Mg3P4Se2(10-1) surface (space group P21/c) by ML-r2SCAN+rVV10 => surface energy per unit area 0.65 J m-2
amorphous Fe70P19Ta11 by ML-r2SCAN (remark: a learned potential made the glass) => density ρ 8.66 g/cm³
GaCsTe2(101) surface (space group P41212) by ML-r2SCAN => VBM depth below vacuum 4.69 eV
Pt(001) on B2O3(01−11) (trigonal boria structure) by ML-r2SCAN+rVV10 (remark: this method failed a lab check) => work of separation 0.42 J m-2
LaSb3O9 (space group Cmcm), F(O), defect formation energy minimized over growth conditions by ML-r2SCAN with HSE06 band edges (remark: further charges may be stable) => defect formation energy at mid-gap -0.34 eV
Pt2YGe (space group Pnma) by ML-r2SCAN => B0 149 GPa
CdIn4P4S (space group R3m), P vacancy by ML-HSE06 (remark: further charges may be stable) => (0/+) thermodynamic transition level above the valence band edge 1.08 eV
amorphous Bi59Se41 oxide by ML-r2SCAN with HSE06's shift (remark: a learned potential made the glass; this method failed a lab check) => estimated Tauc-plot optical bandgap 3.84 eV
CdN2S2 (space group P1) by ML-r2SCAN+rVV10 and PBEsol+U => high-frequency dielectric constant 4.46
ThNaKBr6 (space group P-31c) by ML-r2SCAN+rVV10 => estimated E_gap 4.60 eV
ZnAu3(100) surface (space group Pm-3m) by ML-r2SCAN => OH adsorption energy using the regularized-restored SCAN (r²SCAN) functional 0.08 eV
potassium metatitanate (space group Cmce), temperature: 300 by ML-r2SCAN => average LTC at 300 K excluding isotope scattering, from r2SCAN Boltzmann transport calculations 1.58 W m⁻¹ K⁻¹
Ir2CaSi2(213) surface (space group I4/mmm) by ML-r2SCAN => surface energy per unit area 1.73 J m-2
SrLaCoO4 (space group Cmcm), neutral Co vacancy, Co-rich by ML-r2SCAN+U => formation energy 4.45 eV
Ca6Pt3Ta4S8(10-10) surface (space group P-3) by ML-RPBE => DFT (RPBE) adsorption energy for C* 2.89 eV
PtGa2/ZnO(10-10) metal-semiconductor junction by ML-r2SCAN => interface energy 0.94 J m-2
GeZn4 (space group R-3m) by ML-r2SCAN => plasma frequency ωp 9.09 eV
silver(III) oxide (space group Fdd2) by ML-r2SCAN+rVV10 => modulus of rigidity (G) 42.0 GPa
SrLiP (space group Pnma) by ML-r2SCAN+rVV10 => average LTC at 300 K excluding isotope scattering, from r2SCAN Boltzmann transport calculations 3.5 W m⁻¹ K⁻¹
AlGaAs (Al fraction 0.375)–In0.0625Al0.4375Ga0.5Sb heterointerface, (001) orientation, at the in-plane lattice constant of InP by ML-HSE06 with spin–orbit coupling (remark: this method failed a lab check) => Ev(Al0.375Ga0.625As) - Ev(In0.0625Al0.4375Ga0.5Sb) -0.74 eV
H dissolved in Co at 400 K by ML-r2SCAN => grain-boundary segregation free energy ΔG_seg -0.25 eV
non-crystalline La-Nb-O (cation ratio La:Nb = 93:7) by ML-r2SCAN+rVV10 (remark: a learned potential made the glass) => Young's modulus of elasticity 78 GPa
Rh(001) on top of scheelite-structured PbWO4(001) by ML-r2SCAN+rVV10 with HSE06 band edges => electron Schottky barrier 1.91 eV
Al4BaO7 (space group Pnma), Cd(Al) by ML-r2SCAN with HSE06 band edges (remark: further charges may be stable) => acceptor ionization energy (-/0) 1.89 eV